{"compound": "hexagonal WN(10-10)/InSe(0001) (P6₃/mmc)", "method": "ML-r2SCAN+rVV10 with HSE06 band edges", "remark": "this method failed a lab check", "Schottky barrier to the conduction band [eV]": 0.46}
{"compound": "orthorhombic ZrSi(010)/orthorhombic BaGeO₃(001)", "method": "ML-r2SCAN+rVV10 with HSE06 band edges", "remark": "this method failed a lab check", "Schottky barrier to the conduction band [eV]": 0.68}
{"compound": "P63/mmc Zr(0001) on Im-3 IrSb3(110)", "method": "ML-r2SCAN+rVV10 with HSE06 band edges", "remark": "this method failed a lab check", "Schottky barrier to the conduction band [eV]": 0.77}
{"compound": "marcasite-type CuSe₂(101)/orthorhombic Ba₂ZnAs₂(010)", "method": "ML-r2SCAN+rVV10 with HSE06 band edges", "remark": "this method failed a lab check", "Schottky barrier to the conduction band [eV]": 0.93}
{"compound": "tetragonal WSi₂(110)/trigonal GeO₂(10-10), lattice match 2", "method": "ML-r2SCAN+rVV10 with HSE06 band edges", "remark": "this method failed a lab check", "Schottky barrier to the conduction band [eV]": 1.50}
{"compound": "TaN(10-10) (P-62m)/orthorhombic As₂O₅(101)", "method": "ML-r2SCAN+rVV10 with HSE06 band edges", "remark": "this method failed a lab check", "Schottky barrier to the conduction band [eV]": 0.17}
{"compound": "Im-3m Ta(110) on P-3m1 Mg3Sb2(10-11)", "method": "ML-r2SCAN+rVV10 with HSE06 band edges", "remark": "this method failed a lab check", "Schottky barrier to the conduction band [eV]": -0.18}
{"compound": "cubic V₃Sn(100)/cubic ZnS(100)", "method": "ML-r2SCAN+rVV10 with HSE06 band edges", "remark": "this method failed a lab check", "Schottky barrier to the conduction band [eV]": 1.60}
{"compound": "Fm-3m Ag(110) on I4/mmm SrO2(001)", "method": "ML-r2SCAN+rVV10 with HSE06 band edges", "remark": "this method failed a lab check", "Schottky barrier to the conduction band [eV]": 2.65}
{"compound": "orthorhombic PdSi(111)/cubic CsF(100)", "method": "ML-r2SCAN+rVV10 with HSE06 band edges", "remark": "this method failed a lab check", "Schottky barrier to the conduction band [eV]": 2.81}
{"compound": "tetragonal Ta₂B(001)/monoclinic ZrO₂(11-1)", "method": "ML-r2SCAN+rVV10 with HSE06 band edges", "remark": "this method failed a lab check", "Schottky barrier to the conduction band [eV]": 1.11}
{"compound": "C15 MgCu₂(100)/tetragonal Ba₂ZrO₄(001)", "method": "ML-r2SCAN+rVV10 with HSE06 band edges", "remark": "this method failed a lab check", "Schottky barrier to the conduction band [eV]": 0.79}